Estimates for ideal, clean interfaces

1. ZnRh2O4(100)/ZnGa2O4(100) interface: ML-estimated r2SCAN+rVV10 work of interfacial separation 4.83 J/m²
2. P63/mmc CrSb(0001) on P21/m MoTe2(001): ML-estimated r2SCAN+rVV10 work of interfacial separation 1.02 J/m²
3. Ni(111) in contact with K-terminated KMgF3(001): ML-estimated r2SCAN+rVV10 (remark: this method failed a lab check: a work of adhesion's change between two substrates) work of separation (WoS) 0.33 J/m²
4. Fe2B(211)/ThN(100) interface: ML-estimated r2SCAN+rVV10 work of interfacial separation 2.89 J/m²
5. Ti(0001)/Zr(0001) interface: ML-estimated r2SCAN+rVV10 work of interfacial separation 4.01 J/m²
6. TiSi2(001) (Fddd)/hexagonal CdS(0001)B interface: ML-estimated r2SCAN+rVV10 (remark: this method failed a lab check: work of separation) work of interfacial separation 1.35 J/m²
7. R-3m Ti8C5(01-12) on Fm-3m TiN(100): ML-estimated r2SCAN+rVV10 work of interfacial separation 4.27 J/m²
8. Pm-3m TlCl(100) on P-4m2 Ga2AsP(100) [zincblende (110)]: ML-estimated r2SCAN+rVV10 work of interfacial separation 0.27 J/m²
9. PdCoO2(01-12)/Pt(111) interface: ML-estimated r2SCAN+rVV10 work of interfacial separation 2.39 J/m²
10. WSi2(110)/ScAl3(111) interface: ML-estimated r2SCAN+rVV10 work of interfacial separation 2.96 J/m²
11. YIr2(111)/MoSi2(110) interface: ML-estimated r2SCAN+rVV10 work of interfacial separation 3.73 J/m²
12. TiSi(110)/PdCoO2(0001) interface: ML-estimated r2SCAN+rVV10 work of interfacial separation 4.82 J/m²
13. Ba2ZnN2(101)/MgF2(100) interface: ML-estimated r2SCAN+rVV10 work of interfacial separation 0.32 J/m²
14. W(110) in contact with WO3(001): ML-estimated r2SCAN+rVV10 (remark: this method failed a lab check: a work of adhesion's change between two substrates) work of separation (WoS) 1.65 J/m²
15. P21/m TiS3(001) on Ibam Ba2ZnAs2(110): ML-estimated r2SCAN+rVV10 work of interfacial separation 0.59 J/m²
16. Ir(001) in contact with Mo-terminated MoB2(0001): ML-estimated r2SCAN+rVV10 (remark: this method has passed no lab check, and failed one on pairs that react) work of separation (WoS) 6.56 J/m²
17. Pm-3m TaIr3(100) on R-3m Ba3As2O8(01-12): ML-estimated r2SCAN+rVV10 (remark: this method failed a lab check: work of separation) work of interfacial separation 1.2 J/m²
18. Fe3Al2Si4(010)/ZrSi2(010) interface: ML-estimated r2SCAN+rVV10 work of interfacial separation 2.96 J/m²
19. Ti3AlC2(0001)/RuO2(101) interface: ML-estimated r2SCAN+rVV10 work of interfacial separation 5.6 J/m²
20. NiBr2(0001)/AlPO4(0001) interface: ML-estimated r2SCAN+rVV10 work of interfacial separation 0.25 J/m²
21. Ta2Se3(10-1)/ThTe(110) interface: ML-estimated r2SCAN+rVV10 work of interfacial separation 1.22 J/m²
22. Pm-3m TmIn3(110) on Pm-3m KZnF3(110): ML-estimated r2SCAN+rVV10 (remark: this method failed a lab check: work of separation) work of interfacial separation 1.31 J/m²
23. Pm-3m ZrRh3(111) on C2/m Pt3Si(11-1): ML-estimated r2SCAN+rVV10 work of interfacial separation 4.6 J/m²
24. AgBr(100)/RuSe2(100) interface: ML-estimated r2SCAN+rVV10 work of interfacial separation 1.01 J/m²